Q: What does ML-r²SCAN+rVV10 give for tetragonal KSrNb2O6 in P4/mmm, No. 123?
A: The formation energy per atom is -3.1 eV per atom.